Compound	Functional	Remark	Static dielectric constant
a-Si0.52B0.27Al0.21O0.955N0.537	ML-DFT (r2SCAN)	a learned potential made the glass	5.81
amorphous 49.1SiO2–33.9GeO2–10.5B2O3–6.4Al2O3 (mol%)	ML-DFT (r2SCAN)	a learned potential made the glass	4.52
amorphous 17.6Al2O3–32.9TeO2–25.9ZrO2–23.5HfO2 (mol%)	ML-DFT (r2SCAN)	a learned potential made the glass	15.6
a-Ge31Se51Te18	ML-DFT (r2SCAN)	a learned potential made the glass	11.2